Rough figures, taken from calculations and perturbed at random

Q: What does approximate HSE06 give for V_O-Ca_Y in cubic yttrium oxide (Ia-3, no. 206) (remark: the host may rearrange around Ca_Y(+1))?
A: The binding energy (positive if they attract) (Fermi level at the host's own trapped hole's level) is 0.27 eV.

Task: estimate the approximate HSE06 result for V_C-As_Si in 4H-silicon carbide.
Answer: binding energy (positive if they attract) (As_Si(+1) + v_C(+1) → As_Si–v_C(+2)) 1.1 eV

Task: estimate the approximate r2SCAN result for vanadium migration by the interstitial mechanism in Si2N2O (Cmc21) (orthorhombic, charge +2, unpaired electrons: 3).
Answer: migration barrier (along [0 0 1]) 0.7 eV

Task: estimate the approximate HSE06 result for Si_Ga-C_Ga in wurtzite gallium nitride (P63mc, no. 186).
Answer: binding energy (positive if they attract) (C_Ga(+1) + Si_Ga(+1) + e⁻ → C_Ga–Si_Ga(+1)) 0.41 eV

Q: What does approximate HSE06 give for Zn_Ga-Be_Ga in CuAu-I ordered GaInAs2 (ordered alloy)?
A: The binding energy (positive if they attract) (between neutral defects) is -0.96 eV.

Task: estimate the approximate r2SCAN result for migration of the carbon interstitial in fluorite-type nickel disilicide.
Answer: migration barrier (in all three dimensions) 0.6 eV

Task: estimate the approximate HSE06 result for Ta_Mo-O_S in 2H-molybdenum disulfide (P63/mmc, no. 194).
Answer: binding energy (positive if they attract) (between neutral defects) 0.41 eV

Q: What does approximate r2SCAN give for V_Ti-mediated In_Ti diffusion in anatase titanium dioxide (charge state -5) (remark: The guest and the vacancy have formal charges of one sign, so they may repel, and be kept together only by the definition)?
A: The migration barrier (along [0 1 0]) is 2.12 eV.